Surrogate-model predictions for real and hypothetical materials (not calculations):

Crystal; Space group; Method; Estimated band gap [eV]
N3O13Ti10; Cmcm, #63; ML-r2SCAN+rVV10; 0.00
Ge2La4Se2Te3; P21/m, #11; ML-r2SCAN+rVV10; 0.00